Rough figures, taken from calculations and perturbed at random

* alpha-quartz SiO2 in P3221, S on O's site next to interstitial H: approximate HSE06 hybrid DFT (remark: the host may rearrange around S_O–H_i(+2)) charge-state transition level (2+/+) referenced to the VBM 0.03 eV
* alpha-Al2O3 in #167, complex of a lanthanum-on-aluminum substitution and a titanium-on-aluminum substitution: approximate HSE06 hybrid DFT charge-state transition level (0/-) referenced to the VBM 6.24 eV
* baddeleyite-type HfO2, complex of a sulfur-on-oxygen substitution and copper in an interstitial position: approximate HSE06 hybrid DFT (remark: a level of S_O–Cu_i may be missing) charge-state transition level (2+/+) referenced to the VBM 1.77 eV
* ZB GaAs, complex of a carbon-on-arsenic substitution and a selenium-on-arsenic substitution: approximate HSE06 hybrid DFT binding energy Eb for Fermi energy at the conduction band edge (> 0 is attractive) 0.48 eV
* alpha-GaN, complex of a magnesium-on-gallium substitution and a vacancy on the gallium sublattice: approximate HSE06 hybrid DFT (remark: Mg_Ga–v_Ga can rearrange into a lower defect) charge-state transition level (2-/3-) under the CBM 1.79 eV
* beta-Ga2O3, complex of a nitrogen-on-oxygen substitution and a titanium-on-gallium substitution: approximate HSE06 hybrid DFT (remark: N_O–Ti_Ga(+4) may not be converged) binding energy Eb for N_O^{3+} + Ti_Ga^{+} → (N_O–Ti_Ga)^{4+} (> 0 is attractive) -1.15 eV
* ZnGaInO4 in #10, complex of a lithium-on-zinc substitution and a vacancy on the oxygen sublattice, long-range-ordered alloy: approximate HSE06 hybrid DFT binding energy Eb for Fermi energy at mid-gap (> 0 is attractive) 0.81 eV
* diamond cubic Si, complex of arsenic on a lattice site and fluorine in an interstitial position: approximate HSE06 hybrid DFT binding energy Eb for neutral defects (> 0 is attractive) 1.71 eV
* 4H-SiC, complex of an arsenic-on-silicon substitution and a silicon antisite on the carbon site: approximate HSE06 hybrid DFT (remark: As_Si–Si_C(+1) can rearrange into a lower defect; As_Si–Si_C can rearrange into a lower defect) binding energy Eb for As_Si^{+} + Si_C^{0} → (As_Si–Si_C)^{+} (> 0 is attractive) 0.78 eV
* 2H-AlN, complex of a zirconium-on-aluminum substitution and a zirconium-on-aluminum substitution: approximate HSE06 hybrid DFT charge-state transition level (2+/+) referenced to the VBM 3.58 eV